Values estimated by a neural network (not calculations).

With ML-r2SCAN with HSE06 band edges, we obtain for Sr5Ge3 deposited on InAlP2(001) (remark: this method failed a lab check) an electron barrier of 1.04 eV.